Surrogate-model predictions

[estimated r2SCAN] zinc-blende ZnTe, Br_i migration, -1 charge state: migration barrier = 1.09 eV
[ML-predicted HSE06] CuAu-type InGaAs2, S_As-Li_i associate, an ordered alloy (remark: shallow levels aren't counted): E(0/2+) - E_VBM = 0.57 eV
[ML-HSE06] β-Ga2O3 [C2/m, #12], Al_Ga-As_O associate (remark: shallow levels aren't counted): E(−/0) - E_VBM = 2.67 eV
[ML-predicted HSE06] C [Fd-3m, #227], Al_C-Mn_i associate: E_b for Fermi level in the middle of the gap (> 0 is attractive) = 2.41 eV
[ML-r2SCAN] zinc-blende GaP, Sb_i migration, +1 charge state: migration barrier = 0.95 eV
[surrogate HSE06] hafnon (HfSiO4), Na_Si-Cu_i associate (remark: shallow levels aren't counted): E(0/+) - E_VBM = 1.44 eV
[surrogate HSE06] sapphire (Al2O3), B_Al-V_O associate: E_b for (B_Al–V_O) (q = 0) formed from B_Al (q = 0) + V_O (q = 0) (> 0 is attractive) = 0.44 eV
[ML-estimated HSE06] MgO [Fm-3m], Cl on O's site next to In on Mg's site (remark: shallow levels aren't counted): E(+/2+) - E_VBM = 5.37 eV
[surrogate HSE06] cubic Sc2O3, Hf_Sc-Ni_i associate (remark: shallow levels aren't counted): E(−/0) - E_VBM = 5.04 eV
[ML-HSE06] monoclinic HfO2 [P21/c], In on Hf's site next to interstitial Na: E_b for (In_Hf–Na_i) (q = -2) formed from In_Hf (q = -1) + Na_i (q = -1) (> 0 is attractive) = 0.39 eV
[ML-predicted HSE06] zinc-blende InP [F-43m], Li on In's site next to Si on P's site: E_b for Fermi level at the valence band maximum (> 0 is attractive) = 1.38 eV
[ML-estimated HSE06] h-BN, Li_B-Fe_i associate (remark: shallow levels aren't counted): E(−/0) - E_VBM = 2.46 eV